Machine-learning estimates, not calculations

We ran estimated r2SCAN+rVV10 on Sr$_{3}$P$_{2}$O$_{8}$(01$\bar{1}$2) (R$\bar{3}$m) on a LaAlO$_{3}$(10$\bar{1}$4) (R$\bar{3}$c) substrate and found that its work of separation is 1.25 J/m².
When Nb$_{4}$N$_{5}$(100) (I4/m) on a Fe(110) (Im$\bar{3}$m) substrate is calculated with estimated r2SCAN+rVV10, the work of separation is 2.78 J/m².
We ran estimated r2SCAN+rVV10 on IrO$_{2}$(110) (P4$_{2}$/mnm) on a CoGa(111) (Pm$\bar{3}$m) substrate and found that its work of separation is 3.03 J/m².
When P63/mmc Ti3Al(0001) on P63/mmc Ti2AlN(0001) is calculated with estimated r2SCAN+rVV10, the work of separation is 4.88 J/m².